Ti2Ni5Ge (Pbam) by ML-r²SCAN → avg. Im ε_inter for λ from 800 to 2500 nm 39
YIr4ZnGa2 (P4/mmm, #123) by ML-r²SCAN → avg. Im ε_inter for λ from 800 to 2500 nm 20
RaGaON (Pca2_1, #29) by ML-r2SCAN + SOC → energy separation of the spin-split conduction bands 0 meV
ordered SrGa0.8Al0.2 (P4/mmm, #123) by ML-r²SCAN → resistivity–mean free path product (ρλ) 15 ×10⁻¹⁶ Ω m²
ZnS/CdS0.8125Te0.1875 heterostructure grown on InP(001) by ML-HSE06 + SOC → estimated bandgap of ZnS 2.0 eV
La3Gd5ZrO14 (P321, #150) by ML-HSE → estimated lowest direct bandgap 5.4 eV
Bi3CuO6 (P2_1, #4) by ML-r2SCAN+U → formation enthalpy with spin-orbit coupling -1.0 eV/atom
Mg2Sn2Sb3P(100) surface (C2, #5) by ML-r2SCAN+rVV10 → estimated E_gap at the surface 0.6 eV
KRbNa3MgBr3Cl4 (C2/c, #15) by ML-r²SCAN → mean atomic volume 28 Å³ per atom
Sr3CaIn2Rh2Se10 (Cmc2_1, #36) by ML-r²SCAN → valence-band density-of-states effective mass 2.2 m0
LiTaO3(10−10) (lithium niobate type) covered by W(110) by ML-r2SCAN+rVV10 (remark: this method failed a lab check) → work of adhesion (lesser of the work of separation and twice the metal surface energy) 1.9 J/m2
CsRbGd2O4 (P-6m2, #187) by ML-r2SCAN + SOC → VB spin-splitting coefficient α 0.066 eV Å